Approximate values from a learned model for real and hypothetical materials (not first-principles results)

- SrAuAl [P2₁/c, No. 14]: ML-r2SCAN meta-GGA total density of states (TDOS) at E_F 0.397 per eV per atom